Machine-learning estimates, not calculations

| formula | space group | system | theory | remark | result |
|---|---|---|---|---|---|
| beta-Ga2O3 | C2/m | N on O's site next to interstitial C | ML-predicted HSE06 | shallow levels aren't counted | +3/+2 level, VBM-referenced 0.94 eV |
| α-Al2O3 | - | O on the Al sublattice next to substitutional C on the Al site | ML-estimated HSE06 | shallow levels aren't counted | position of the +1/0 level above the VBM 3.27 eV |